MnSn2F6 in C2/c, at 300 K by ML-r2SCAN+U -> isotopically pure lattice thermal conductivity 1.0 W/(m K)
Ca2La4Ge5Bi14WO42 in Imm2 by ML-DFT-r2SCAN -> hole mass 5 m_e
Cu2InNbN4 in R3 by ML-DFT-HSE06 -> estimated band gap 0.1 eV
Sn2O2C in C2/m by ML-DFT-r2SCAN -> estimated band gap 0.7 eV